Estimates for ideal, clean interfaces

ML-estimated r²SCAN+rVV10 predicts that AuCu3-type TmIn₃(110) covered by hexagonal Re(0001) has a work of interfacial separation of 2.81 J m-2.
ML-estimated r²SCAN+rVV10 gives La(001) on Mo2C(110) (ζ-Fe2N structure) (remark: this method has passed no lab check, and failed one on pairs that react) a work of separation (WoS) of 3.13 J m-2.
ML-estimated r²SCAN+rVV10 gives Pm-3m CoGa(110) on P4/mmm NbRu(101) a work of interfacial separation of 4.24 J m-2.
ML-estimated r²SCAN+rVV10 predicts that tetragonal AcOBr(001) covered by cubic GaN(100) has a work of interfacial separation of 1.57 J m-2.